These calculated values have been blurred a little, so none is exact.

Going by approximate r²SCAN+rVV10, the work of separation for Fm-3m LaP(100) on a F-43m YPtSb(100) substrate should be 1.38 J/m².
Estimated hole barrier from the lower sheet into the upper for MoO3 on ZrNCl (remark: unreliable, as it has next to no gap; this method failed a lab check: barrier for holes) (approximate r²SCAN+rVV10 with HSE06 band edges): 1.72 eV.
Note on Si-site Sn at the junction of amorphous Ti0.50(Si,Ge)0.50 with Si0.5Ge0.5 (wide sample no. 10, plane 3, site no. 1, local environment: 1 Ge, 3 Si): segregation energy from the bulk with approximate r²SCAN (VASP, relaxed) is -0.03 eV.
Result for the junction between CdS and Hg0.375Mg0.625S0.9375Te0.0625, coherently strained to (001)-oriented CdS, approximate HSE06 + SOC level, electron barrier from the first layer into the second: about -0.01 eV.
The approximate HSE06 functional places the migration barrier (in all three dimensions) for interstitial antimony (Sb_i) diffusion in rhombohedral LaAlO3 (charge state +3) at 2.02 eV.
The approximate r2SCAN transition level above valence band (+4/+3) for the N_O-Si_In associate in c-In2O3 is 0.00 eV.
